Predictions of a model fitted to DFT for real and hypothetical materials:

ML-r²SCAN+rVV10 predicts that amorphous Hf58Mg42 oxynitride with 16% N (remark: a learned potential made the glass) has a density of 7.5 g/cm³. ML-r²SCAN+rVV10 gives amorphous As19Sb10Te50Se21 (remark: a learned potential made the glass) a density of 5.4 g/cm³. ML-r²SCAN+rVV10 predicts that amorphous Te0.49Nb0.32Ti0.19O2.16 (remark: a learned potential made the glass) has a density of 4.9 g/cm³. ML-r²SCAN+rVV10 predicts that amorphous As27Sb73 (remark: a learned potential made the glass) has a density of 5.9 g/cm³. ML-r²SCAN+rVV10 predicts that amorphous Ta0.56Bi0.25Te0.19O2.16 (remark: a learned potential made the glass) has a density of 7.5 g/cm³. ML-r²SCAN+rVV10 predicts that amorphous Si0.46La0.44Ti0.1O1.78 (remark: a learned potential made the glass) has a density of 4.5 g/cm³. ML-r²SCAN+rVV10 predicts that amorphous Sn0.73Mg0.2Zn0.07O1.73 (remark: a learned potential made the glass) has a density of 6.1 g/cm³. ML-r²SCAN+rVV10 predicts that amorphous Sn0.88Zn0.12Ox (remark: a learned potential made the glass) has a density of 6.5 g/cm³. ML-r²SCAN+rVV10 gives amorphous yttrium scandium zirconium hafnium oxynitride (Sc/(Y+Sc+Zr+Hf) = 0.21, Zr/(Y+Sc+Zr+Hf) = 0.09, Hf/(Y+Sc+Zr+Hf) = 0.07, N/(N+O) = 0.66) (remark: a learned potential made the glass) a density of 5.2 g/cm³. ML-r²SCAN+rVV10 predicts that amorphous Ge0.36Sb0.35Te0.29 (remark: a learned potential made the glass) has a density of 5.8 g/cm³. ML-r2SCAN meta-GGA gives amorphous Zr0.43Co0.15B0.42 (remark: a learned potential made the glass) a density of 6.4 g/cm³. ML-r²SCAN+rVV10 gives amorphous Si0.63Zn0.26Al0.11O1.69 (remark: a learned potential made the glass) a density of 2.9 g/cm³. ML-r²SCAN+rVV10 gives amorphous bismuth niobium oxynitride (Nb/(Bi+Nb) = 0.47, N/(N+O) = 0.59) (remark: a learned potential made the glass) a density of 6.9 g/cm³. ML-r2SCAN meta-GGA predicts that amorphous Co0.24Y0.11Ge0.65 (remark: a learned potential made the glass) has a density of 6.7 g/cm³. ML-r²SCAN+rVV10 gives amorphous Si0.92Li0.08O1.88 (remark: a learned potential made the glass) a density of 2.2 g/cm³. ML-r²SCAN+rVV10 gives amorphous B0.65Mg0.26P0.09O1.46 (remark: a learned potential made the glass) a density of 2.3 g/cm³. ML-r²SCAN+rVV10 predicts that amorphous zirconium zinc barium oxynitride (Zn/(Zr+Zn+Ba) = 0.35, Ba/(Zr+Zn+Ba) = 0.25, N/(N+O) = 0.47) (remark: a learned potential made the glass) has a density of 5.4 g/cm³. ML-r²SCAN+rVV10 gives amorphous Al59Hf22La17Sr2 oxide (remark: a learned potential made the glass) a density of 5.4 g/cm³. ML-r²SCAN+rVV10 gives amorphous Si0.51Zr0.37P0.12O2.06 (remark: a learned potential made the glass) a density of 3.3 g/cm³. ML-r²SCAN+rVV10 gives amorphous Ti0.53Pb0.47O1.53 (remark: a learned potential made the glass) a density of 6.4 g/cm³. ML-r²SCAN+rVV10 gives Ag0.95Sb0.05 glass (remark: a learned potential made the glass) a density of 8.6 g/cm³. ML-r2SCAN meta-GGA gives Co0.53Zr0.26Si0.21 glass (remark: a learned potential made the glass) a density of 7.3 g/cm³. ML-r²SCAN+rVV10 gives amorphous Zr0.35Ti0.14Ge0.51 (remark: a learned potential made the glass) a density of 6.3 g/cm³. ML-r²SCAN+rVV10 gives amorphous indium aluminum tantalum oxynitride (Al/(In+Al+Ta) = 0.1, Ta/(In+Al+Ta) = 0.09, N/(N+O) = 0.51) (remark: a learned potential made the glass) a density of 6.9 g/cm³. ML-r²SCAN+rVV10 gives amorphous Hf50Si37Al13 oxide (remark: a learned potential made the glass) a density of 5.9 g/cm³. ML-r²SCAN+rVV10 gives amorphous Ti0.76Ta0.24O2.12 (remark: a learned potential made the glass) a density of 5.1 g/cm³. ML-r²SCAN+rVV10 gives amorphous Ti87La13 oxide (remark: a learned potential made the glass) a density of 4.3 g/cm³. ML-r²SCAN+rVV10 predicts that amorphous Ba77B14Y9 oxide (remark: a learned potential made the glass) has a density of 5.3 g/cm³. ML-r²SCAN+rVV10 predicts that amorphous tantalum oxynitride (N/(N+O) = 0.74) (remark: a learned potential made the glass) has a density of 9.5 g/cm³. ML-r²SCAN+rVV10 gives amorphous 73.4HfO2–11.4Sc2O3–8.9Al2O3–6.3Ta2O5 (mol%) (remark: a learned potential made the glass) a density of 7.8 g/cm³. ML-r²SCAN+rVV10 gives amorphous Ge0.15Si0.03Te0.26Se0.56 (remark: a learned potential made the glass) a density of 4.6 g/cm³. ML-r²SCAN+rVV10 gives amorphous Ag0.31In0.09Se0.6 (remark: a learned potential made the glass) a density of 6.4 g/cm³.